## BiNbO4 (space group P2/m, #10), at 300 K
ML-r2SCAN results
lattice thermal diffusivity (D_lat): 0.9 mm²/s